At the ML-r2SCAN level, AuPtSn4Ni [C2/m, monoclinic] shows a ρ0λ product of 13.6 ×10⁻¹⁶ Ω m².